Machine-learning estimates, not calculations

Task: estimate the surrogate r²SCAN+rVV10 result for the hexagonal Ho(101̄0)/hexagonal NbN(101̄0) interface.
Answer: work of separation 3.5 J/m2

Task: estimate the surrogate r²SCAN+rVV10 result for the hexagonal ZrNi₃(101̄1)/B2 ErMg(100) interface.
Answer: work of separation 3.8 J/m2

Q: What does surrogate r²SCAN+rVV10 give for the β′-TaRu(111)/orthorhombic Pd₂B(101) interface?
A: The work of separation is 4.1 J/m2.

Task: estimate the surrogate r²SCAN+rVV10 result for the tetragonal W₂B(001)/cubic Pd₃Sn(110) interface.
Answer: work of separation 4.4 J/m2

Q: What does surrogate r²SCAN+rVV10 give for P63/mmc Hf3Al3C5(0001) on Fm-3m Ca(110)?
A: The work of separation is 1.7 J/m2.

Task: estimate the surrogate r²SCAN+rVV10 result for the bcc Nb(110)/tetragonal Zr₂Si(211) interface.
Answer: work of separation 4.1 J/m2

Q: What does surrogate r²SCAN+rVV10 give for the tetragonal Pd₄S(001)/hexagonal AlB₂(0001) interface?
A: The work of separation is 4.9 J/m2.

Q: What does surrogate r²SCAN+rVV10 give for the trigonal HfTe₂(0001)/orthorhombic Ir₂Si(001) interface?
A: The work of separation is 1 J/m2.

Q: What does surrogate r²SCAN+rVV10 give for the hexagonal LiPd(101̄1)/rhombohedral ScAlCO(011̄2) interface (remark: this method failed a lab check: work of separation)?
A: The work of separation is 1.5 J/m2.

Task: estimate the surrogate r²SCAN+rVV10 result for CoAl(110) on CaCO₃(101̄4) (remark: this method failed a lab check: a work of adhesion's change between two substrates).
Answer: work of separation 0.6 J/m2

Q: What does surrogate r²SCAN+rVV10 give for the orthorhombic NiSi(111)/tetragonal WB(001) interface?
A: The work of separation is 3.6 J/m2.

Q: What does surrogate r²SCAN+rVV10 give for Fm-3m TiC(100) on P2/c LuTaO4(11-1) (remark: this method failed a lab check: work of separation)?
A: The work of separation is 1.1 J/m2.

Q: What does surrogate r²SCAN+rVV10 give for Fm-3m Ir(110) on Pbam Ru5Si3(110)?
A: The work of separation is 5.8 J/m2.

Q: What does surrogate r²SCAN+rVV10 give for the orthorhombic Cu₃Sn(100)/rhombohedral Ga₂O₃(011̄2) interface (remark: this method failed a lab check: work of separation)?
A: The work of separation is 1.2 J/m2.

Task: estimate the surrogate r²SCAN+rVV10 result for Fd-3m SrPd2(100) on I41/amd TiO2(112) (remark: this method failed a lab check: work of separation).
Answer: work of separation 1.5 J/m2

Q: What does surrogate r²SCAN+rVV10 give for the hexagonal TiB₂(101̄1)/fcc Cu(100) interface?
A: The work of separation is 3.2 J/m2.

Task: estimate the surrogate r²SCAN+rVV10 result for the triclinic HfZrO₄(101) [baddeleyite (-101)]/orthorhombic InGaN₂(010) [wurtzite (10-10)] interface.
Answer: work of separation 2.1 J/m2

Task: estimate the surrogate r²SCAN+rVV10 result for P-3m1 Ti2O(01-11) on P-3m1 CaMg2N2(10-11) (remark: this method failed a lab check: work of separation).
Answer: work of separation 1.3 J/m2

Task: estimate the surrogate r²SCAN+rVV10 result for the cubic InSb(110)/skutterudite IrSb₃(110) interface.
Answer: work of separation 1.3 J/m2

Q: What does surrogate r²SCAN+rVV10 give for the hexagonal ScB₂(0001)/rhombohedral NaHF₂(011̄2) interface (remark: this method failed a lab check: work of separation)?
A: The work of separation is 1.4 J/m2.

Q: What does surrogate r²SCAN+rVV10 give for AgMg(110) on ZrSiO4(100) (zircon structure) (remark: this method failed a lab check: a work of adhesion's change between two substrates)?
A: The work of separation is 0.9 J/m2.

Q: What does surrogate r²SCAN+rVV10 give for the rhombohedral LaCuO₃(112̄0)/cubic CoAl(110) interface?
A: The work of separation is 3.8 J/m2.

Q: What does surrogate r²SCAN+rVV10 give for the A15 Nb₃Au(100)/trigonal Er₂O₂Se(011̄1) interface (remark: this method failed a lab check: work of separation)?
A: The work of separation is 1.8 J/m2.

Q: What does surrogate r²SCAN+rVV10 give for the α-Ti₃SiC₂(0001)/rhombohedral CuInO₂(112̄0) interface (remark: this method failed a lab check: work of separation)?
A: The work of separation is 4.3 J/m2.

Q: What does surrogate r²SCAN+rVV10 give for P6/mmm YGa2(10-11) on Fm-3m Ac(110)?
A: The work of separation is 1.9 J/m2.

Q: What does surrogate r²SCAN+rVV10 give for P63/mmc Os(0001) on P6/mmm CoSn(0001)?
A: The work of separation is 5.5 J/m2.

Task: estimate the surrogate r²SCAN+rVV10 result for Sb(0001) on Mo₂C(101) (remark: this method has passed no lab check, and failed one on pairs that react).
Answer: work of separation 2 J/m2

Task: estimate the surrogate r²SCAN+rVV10 result for the fcc Pt(100)/tetragonal BiOCl(001) interface (remark: this method failed a lab check: work of separation).
Answer: work of separation 0.7 J/m2

Q: What does surrogate r²SCAN+rVV10 give for the tetragonal Ta₃B₂(111)/trigonal HfTe₂(0001) interface?
A: The work of separation is 1.3 J/m2.

Q: What does surrogate r²SCAN+rVV10 give for the A15 Nb₃Au(110)/fluorite-type PtIn₂(110) interface?
A: The work of separation is 3.2 J/m2.

Task: estimate the surrogate r²SCAN+rVV10 result for C2/m TiO(201) on Pm-3m BaZrO3(100) (remark: this method failed a lab check: work of separation).
Answer: work of separation 2 J/m2

Task: estimate the surrogate r²SCAN+rVV10 result for the cubic Cu₃Au(100)/orthorhombic CsPbBr₃(010) interface (remark: this method failed a lab check: work of separation).
Answer: work of separation 0.9 J/m2